Estimated by a model fitted to DFT

## P63/mmc TaS2(0001) on Fm-3m MgO(100)
ML-predicted r2SCAN+rVV10 results
remark: this method failed a lab check: work of separation
work of separation: 0.68 J m⁻²

## hexagonal iron monostannide (101̄0) on a cubic BaNbO₃(110) substrate
ML-predicted r2SCAN+rVV10 results
work of separation: 0.97 J m⁻²

## β′-TaRu(110) on a fcc gold(111) substrate
ML-predicted r2SCAN+rVV10 results
work of separation: 3.46 J m⁻²

## antifluorite potassium telluride (111) on a cubic calcium sulfide (100) substrate
ML-predicted r2SCAN+rVV10 results
work of separation: 0.23 J m⁻²

## hexagonal indium nitride (101̄0) on a β-NaN₃(011̄2) substrate
ML-predicted r2SCAN+rVV10 results
work of separation: 0.97 J m⁻²

## Pm-3m LaMg(100) on I4/mcm Mo2B(211)
ML-predicted r2SCAN+rVV10 results
work of separation: 2.91 J m⁻²

## tetragonal tungsten trioxide (001) on a rock-salt lithium hydride (100) substrate
ML-predicted r2SCAN+rVV10 results
work of separation: 0.66 J m⁻²

## fluorite-type nickel disilicide (110) on a cubic ErAuSn(110) substrate
ML-predicted r2SCAN+rVV10 results
remark: this method failed a lab check: work of separation
work of separation: 2.24 J m⁻²

## cubic TiRu(100) on a cubic Nb₃Pt(111) substrate
ML-predicted r2SCAN+rVV10 results
work of separation: 4.75 J m⁻²

## C49 zirconium disilicide (010) on a cubic iridium(100) substrate
ML-predicted r2SCAN+rVV10 results
work of separation: 5.75 J m⁻²

## Fm-3m PtIn2(111) on P6/mmm TaB2(0001)
ML-predicted r2SCAN+rVV10 results
work of separation: 2.78 J m⁻²

## rhodium(001) on a Ti-terminated titanium diboride (0001) substrate
ML-predicted r2SCAN+rVV10 results
remark: this method has passed no lab check, and failed one on pairs that react
work of separation: 6.87 J m⁻²